Ag$_8$SiSe$_6$ (#31) was studied in ML-r2SCAN+U and HSE06, where its highest thickness coupling coefficient k_t² equals 2.45 %.
Within ML-r2SCAN, the Ca-Y-Sn compound Ca$_3$Y$_3$Sn$_4$ (#38) is found to have a DOS(E$_F$) of 0.487 per eV per atom.
Within ML-r2SCAN, Mg3ZrMn8 (P3m1) is found to have a bulk resistivity times mean free path along the axis where the product is largest of 65 ×10⁻¹⁶ Ω m².
SrPdAl4 (Cmcm) was studied in ML-r2SCAN, where its bulk resistivity times mean free path along the axis where the product is largest equals 30.8 ×10⁻¹⁶ Ω m².
Sc$_2$NaPS$_2$ (#164) was studied in ML-r2SCAN, where its estimated E$_g$^dir equals 1.64 eV.
Within ML-r2SCAN+rVV10, NiBe$_2$MgAs$_3$Se$_3$ (#36) is found to have an A$_U$ of 0.45.
Within ML-HSE06+D3, La$_2$TeO$_6$ (#150) is found to have a D$_{calc}$ of 6.27 g/cm3.
lead gallium tin oxide (PbGa$_2$SnO$_6$) (#15) was studied in ML-r2SCAN, where its phonon free energy F$_{ph}$(1000 K) equals -248 meV atom⁻¹.
Within ML-r2SCAN+rVV10, cesium magnesium titanium telluride (Cs$_2$MgTiTe$_4$) (#15) is found to have an energy offset between the first and second valence bands of 0.014 eV.
the Co-Pd-Bi compound Co$_6$PdBi$_4$ (#187) was studied in ML-r2SCAN, where its current spin polarization equals 54 %.
Within ML-r2SCAN, ScVCH (#187) is found to have an absorptive part of the interband relative permittivity at 1.25 eV of 20.6.
the Y-Ti-Pt compound YTi$_2$Pt$_3$ (#63) was studied in ML-r2SCAN, where its v$_t$ equals 2.04 km s⁻¹.
Within ML-r2SCAN, Ca3Si6O9N4 (P3) (at 300 K) is found to have a frequency at 50% cumulative lattice thermal conductivity of 76.9 cm^-1.
Within ML-r2SCAN, the Zn-Ni-Ag-Pt compound Zn$_4$Ni$_4$AgPt$_7$ (#119) is found to have an electrical resistivity times electron mean free path (ρ·λ) for transport along the best axis of 11.7 ×10⁻¹⁶ Ω m².
Within ML-r2SCAN+rVV10, TlSbBr4 (C2/c) is found to have an estimated spin-orbit-corrected direct band-gap energy of 2.58 eV.
the W-Ni-Al compound WNiAl$_{12}$ (#38) was studied in ML-r2SCAN, where its DOS(E$_F$) equals 0.277 per eV per atom.
Within ML-r2SCAN with HSE06 band edges, S$_{\mathrm{In}}$ in In$_5$As$_3$S$_3$ (#25) (defect formation energy minimized over growth conditions) (remark: further charges may be stable) is found to have a formation energy at the VBM for charge state +1 of 2.32 eV.
Within ML-r2SCAN, Ca3As2 (P-3m1) is found to have a K of 37 GPa.
the Ca-La-Ag-In compound CaLaAgIn (#216) was studied in ML-r2SCAN, where its energy of the lowest plasmon mode equals 10.7 eV.
lanthanum aluminum tungsten oxide (LaAlWO$_6$) (#7) was studied in ML-r2SCAN+U shifted to the HSE06 gap, where its birefringence at 589 nm equals 0.054.
SrCaV2O7 (Pnma) (at 300 K) was studied in ML-r2SCAN, where its percentage of lattice thermal conductivity from wave-like tunnelling equals 44.9.
Within ML-r2SCAN, the Ca-Rh-Ni compound Ca$_6$Rh$_2$Ni (#71) is found to have an absorptive part of the interband relative permittivity at 2 eV of 13.4.
Within ML-r2SCAN, the La-Ta-Ga compound LaTa$_2$Ga$_2$ (#139) is found to have a total density of states (TDOS) at E$_F$ of 0.77 per eV per atom.
lanthanum nickel zinc silicide (La$_3$Ni$_2$Zn$_2$Si$_4$) (#71) was studied in ML-r2SCAN, where its absorption cross section per unit volume of a small sphere in water from 700 to 1350 nm equals 7.03 μm²/μm³.